Hf₂ZrTa₁₁CrCo₉ (#166) by ML-DFT (r2SCAN) => plasma energy 2.38 eV